{"formula": "trigonal KAg(CN)2", "sg": "P-31c", "xc": "ML-DFT-r2SCAN", "mean lattice thermal conductivity with one isotope of each element at 300 K by the Boltzmann equation in r2SCAN [W/(m K)]": 1.2}
{"formula": "rhombohedral Sr6CaSn(LaO3)6", "sg": "R-3", "xc": "ML-DFT-r2SCAN", "mean lattice thermal conductivity with one isotope of each element at 300 K by the Boltzmann equation in r2SCAN [W/(m K)]": 2.4}
{"formula": "rhombohedral Sm6IrO12", "sg": "R-3", "case": "temperature: 300 K", "xc": "ML-DFT-r2SCAN", "isotopically pure lattice thermal conductivity [W/(m K)]": 5}
{"formula": "cubic Mg2HgTe3", "sg": "I-43m", "case": "temperature: 300", "xc": "ML-r2SCAN+rVV10", "mean lattice thermal conductivity with one isotope of each element at 300 K by the Boltzmann equation in r2SCAN [W/(m K)]": 1.4}